These calculated values have been blurred a little, so none is exact.

As for BaHf0.5Sn0.5O3/Ca0.5Pb0.5HfO3 on BaHf0.5Sn0.5O3(001) (remark: this method failed a lab check: barrier for electrons), the ΔE<sub>c</sub> (Ca<sub>0.5</sub>Pb<sub>0.5</sub>HfO<sub>3</sub> relative to BaHf<sub>0.5</sub>Sn<sub>0.5</sub>O<sub>3</sub>) with approximate dielectric-dependent hybrid + spin-orbit coupling comes out at -0.88 eV.
For a system consisting of a Σ9(221) GB in molybdenum containing a monovacancy at the large-volume site, the approximate r2SCAN (VASP, on a learned potential's structure, coarse mesh) GB segregation energy E<sub>seg</sub> per defect is -0.89 eV.
Here the ΔE<sub>v</sub> (Mg(OH)<sub>2</sub> relative to SnO) for SnO on Mg(OH)2 (remark: this method failed a lab check: barrier for holes) is given by approximate r2SCAN+rVV10 with HSE06 band edges as about 0.36 eV.
The approximate HSE06 + spin-orbit coupling number for the ΔE<sub>c</sub> (In<sub>0.25</sub>Ga<sub>0.75</sub>As relative to In<sub>0.9375</sub>Al<sub>0.0625</sub>As<sub>0.5</sub>P<sub>0.5</sub>) of the interface of In<sub>0.9375</sub>Al<sub>0.0625</sub>As<sub>0.5</sub>P<sub>0.5</sub> with InGaAs (25% In) on a (001) InP substrate is about -0.30 eV.
In this work, the metastable (+/0) charge transition level below the CBM for the H<sub>i</sub>–O<sub>i</sub> pair in cubic Y<sub>2</sub>O<sub>3</sub> at the approximate DFT-HSE06 level is 3.7 eV.
The entry for AlSb/GaSb on InAs(110) records the approximate HSE06 + spin-orbit coupling ΔE<sub>v</sub> (AlSb relative to GaSb) as about -0.31 eV.
Approximate DFT-HSE06 puts the pair binding energy (energy cost of separating the pair) for E<sub>F</sub> at the VBM for the Al<sub>Ge</sub>–B<sub>Ge</sub> pair in α-Ge at -0.47 eV.
The table lists the approximate DFT-HSE06 pair binding energy (energy cost of separating the pair) for neutral pair from neutral constituents for the Ga<sub>Ge</sub>–Ga<sub>Ge</sub> pair in tetragonal GeO<sub>2</sub> as about 0.18 eV.
Estimated ΔE<sub>v</sub> (WTeS relative to ZrSe<sub>2</sub>) for a ZrSe<sub>2</sub>/WTeS heterobilayer (remark: this method failed a lab check: barrier for holes) (approximate r2SCAN+rVV10 with HSE06 band edges): 0.14 eV.
Note on a CdPSe<sub>3</sub>/WTe<sub>2</sub> heterobilayer (remark: this method failed a lab check: barrier for holes): ΔE<sub>v</sub> (WTe<sub>2</sub> relative to CdPSe<sub>3</sub>) with approximate r2SCAN+rVV10 with HSE06 band edges is 1.49 eV.
Evaluating the (-/2-) charge transition level above the VBM for the C<sub>Al</sub>–v<sub>Al</sub> pair in alpha-Al<sub>2</sub>O<sub>3</sub> with approximate DFT-HSE06 gives about 1.8 eV.
